Predictions of a model fitted to DFT

1. MnIrO₄ [I4₁md]: ML-HSE06 predicted band gap 0.08 eV
2. PaHfMoO₆ [P3̄1c]: ML-HSE06 predicted band gap 2.90 eV
3. CaAgAsSe3 [P213]: ML-HSE06 predicted band gap 2.67 eV
4. Hf₇ZrO₁₆ [P1]: ML-PBE0 predicted band gap 6.78 eV
5. NaNi₂MnO₄ [P4/mmm]: ML-HSE06 predicted band gap 2.09 eV
6. Sr₁₅YHf₃Ti₆N₂₃ [Pmm2]: ML-HSE06 predicted band gap 2.04 eV
7. slawsonite (SrAl₂Si₂O₈): ML-HSE06 predicted band gap 6.67 eV
8. RbBiBe₂F₈ [R32]: ML-HSE06 predicted band gap 7.00 eV
9. AgZnPS4 [I-4]: ML-HSE06 with spin-orbit coupling predicted band gap 3.47 eV
10. CaCu₂O₂ [I4₁/amd]: ML-HSE06 predicted band gap 3.04 eV
11. Sc₂SiN₂ [P4/nmm]: ML-HSE06 predicted band gap 0.00 eV
12. Hf₃Ti₃Pb₂O₁₆ [P1̄]: ML-HSE06 predicted band gap 3.16 eV